Machine-learning estimates, not calculations

Formula; Space group; System; Method; Result
Si-I; -; Mg substituting for Si next to Sn on the Si site; ML-estimated HSE06; stabilization energy of the pair in Mg_Si(0) + Sn_Si(0) → Mg_Si–Sn_Si(0) 0.61 eV
HfO2; Pca21; first-neighbour pair formed by Si substituting for Hf and the Be interstitial; surrogate HSE06; equilibrium binding energy at the conduction band's bottom 0.21 eV